1. amorphous B83Bi17 oxide: ML-r2SCAN (remark: a learned potential made the glass) low-frequency dielectric constant 6.8
2. amorphous Al40Ta31Nb29 oxide: ML-r2SCAN (remark: a learned potential made the glass) low-frequency dielectric constant 14